ML-r2SCAN meta-GGA gives silicon magnesium oxynitride glass (Mg/(Si+Mg) = 0.31, N/(N+O) = 0.07) (remark: a learned potential made the glass) an estimated E_g including tail states of 3.87 eV.
ML-DD-RSH-CAM predicts that the point defect Be_Ga in chalcopyrite-ordered GaSb0.5As0.5 (remark: further charges may be stable) has a (0/1−) thermodynamic transition level above the valence band edge of 0.00 eV.
ML-r²SCAN with HSE06 band edges predicts that HfB2 on AlGaN2(0001) (remark: this method failed a lab check) has an electron Schottky barrier of 2.40 eV.
ML-r2SCAN meta-GGA predicts that Al3Ir on an a-HfO2 substrate, interfacial oxygen 4.5 nm⁻² (remark: a learned potential made the glass) has an unrelaxed work of adhesion of 3.35 J/m^2.
ML-r²SCAN with HSE06 band edges predicts that the TiRu–ZnO(0001) interface (remark: this method failed a lab check) has an electron Schottky barrier of -0.70 eV.
ML-HSE06 hybrid DFT gives PdHgTl2Br6 in P-1 an estimated band-gap energy of 1.96 eV.
ML-r²SCAN+rVV10 with HSE06 band edges predicts that CeO2(111) (fluorite structure) with an Au(001) overlayer has an electron Schottky barrier of 0.95 eV.
ML-r2SCAN meta-GGA predicts that Cu3Sb6Pd7Au14 in R-3m has an intraband plasma frequency of 4.51 eV.
ML-r²SCAN+rVV10 with HSE06 band edges predicts that cubic PbS(111)/t-HfO2(101) has a valence band discontinuity ΔE_v (positive if higher in PbS) of 4.05 eV.
ML-r2SCAN meta-GGA predicts that Mg2Nb3Br in P42/mcm has a formation energy per atom of -0.23 eV per atom.
ML-r2SCAN meta-GGA gives the neutral point defect Vac_Cu in VCu2Te3 in C2/m (Cu-rich regime) a defect formation enthalpy ΔH_f of 0.44 eV.
ML-r²SCAN with HSE06 band edges gives the YCu5–Cd2SeTe(001) interface (remark: this method failed a lab check) an electron Schottky barrier of -0.19 eV.
ML-r²SCAN with hybrid band edges predicts that an a-Ga0.9Nb0.1O1.6/Si3Ge gate stack (remark: a learned potential made the glass; this method failed a lab check) has a ΔE_c (Ga0.9Nb0.1O1.6 minus Si3Ge) of -0.06 eV.
ML-r²SCAN+rVV10 with HSE06 band edges gives Fd-3m LiGa(111) on R-3m YOF(0001) (remark: this method failed a lab check) an electron Schottky barrier of 1.56 eV.
ML-r²SCAN+rVV10 with HSE06 band edges gives hexagonal MnTe(11-20) with a tetragonal TaMoN(001) overlayer (remark: this method failed a lab check) an electron Schottky barrier of 0.40 eV.
ML-r²SCAN+rVV10 gives bilayer Ta3IrSe8 (remark: this method failed a lab check) a separation energy per unit area of 0.342 J/m^2.